Surrogate-model predictions

Formula & Method & Remark & Result \\
\hline
trigonal hafnium ditelluride (0001) on top of orthorhombic yttrium monosilicide (111) & estimated r²SCAN+rVV10 & - & work of interfacial separation 0.77 J m-2 \\
tetragonal InGaAs2(100) [zincblende (110)] on top of cubic indium phosphide (100) & estimated r²SCAN+rVV10 & - & work of interfacial separation 1.43 J m-2 \\
α-MoGe2(001) on top of β′-TaRu(110) & estimated r²SCAN+rVV10 & - & work of interfacial separation 4.24 J m-2 \\
P-43m Cu3NbSe4(100) on F-43m ZnSe(100) & estimated r²SCAN+rVV10 & - & work of interfacial separation 0.76 J m-2 \\
lead(111)–strontium stannate (001) interface & estimated r²SCAN+rVV10 & this method failed a lab check: a work of adhesion's change between two substrates & work of separation (WoS) 0.91 J m-2 \\
CaCu5-type YCo5(10-10) on top of pyroxene-type BiGaO3(001) & estimated r²SCAN+rVV10 & this method failed a lab check: work of separation & work of interfacial separation 1.66 J m-2 \\
I4/mmm Pt2Si(112) on Fdd2 PtF4(110) & estimated r²SCAN+rVV10 & this method failed a lab check: work of separation & work of interfacial separation 1.31 J m-2 \\
cubic trivanadium silicide (110) on top of mullite-type Bi2Al4O9(100) & estimated r²SCAN+rVV10 & this method failed a lab check: work of separation & work of interfacial separation 2.32 J m-2 \\
monoclinic magnesium metavanadate (001) on top of cubic SiGe(110) & estimated r²SCAN+rVV10 & - & work of interfacial separation 0.76 J m-2 \\
orthorhombic scandium monosilicide (010) on top of rhombohedral LaCuO3(11-20) & estimated r²SCAN+rVV10 & - & work of interfacial separation 4.11 J m-2 \\
I4/mmm In(110) on I41/amd ZrSiO4(110) & estimated r²SCAN+rVV10 & this method failed a lab check: work of separation & work of interfacial separation 0.36 J m-2 \\
fcc gold(111) on top of tetragonal MnIr(110) & estimated r²SCAN+rVV10 & - & work of interfacial separation 3.29 J m-2 \\
bcc niobium(110) on top of antifluorite potassium sulfide (111) & estimated r²SCAN+rVV10 & this method failed a lab check: work of separation & work of interfacial separation 0.4 J m-2 \\
P4/mmm NbIr(101) on P-3m1 Sb2Te(0001) & estimated r²SCAN+rVV10 & - & work of interfacial separation 1.79 J m-2 \\
Pa-3 MgSe2(100) on F-43m SiC(100) & estimated r²SCAN+rVV10 & - & work of interfacial separation 2.79 J m-2 \\
rock-salt terbium nitride (100) on top of layered lithium niobite (0001) & estimated r²SCAN+rVV10 & - & work of interfacial separation 1.04 J m-2 \\